# Neural-network predictions for possibly hypothetical materials (not first-principles results)

compound & theory & remark & energy of formation [eV/atom] \\
\hline
Hf24.5Nb9.4Al2.2O41N23 glass & ML-r2SCAN+rVV10 & a learned potential made the glass & -2.8 \\